Estimated by a model fitted to DFT

1. rock-salt magnesium oxide (100) with a tetragonal ditungsten boride (101) overlayer: estimated r2SCAN+rVV10 (remark: this method failed a lab check: work of separation) ideal work of separation 0.95 J/m²
2. scheelite calcium tungstate (001) with a cubic beryllium selenide (110) overlayer: estimated r2SCAN+rVV10 ideal work of separation 0.6 J/m²
3. cubic cesium hydride (100) with a hexagonal aluminum nitride (0001)B overlayer: estimated r2SCAN+rVV10 ideal work of separation 1.4 J/m²
4. tetragonal PZT 50/50 (100) [perovskite (110)] with an orthorhombic barium zinc fluoride (010) overlayer: estimated r2SCAN+rVV10 ideal work of separation 0.84 J/m²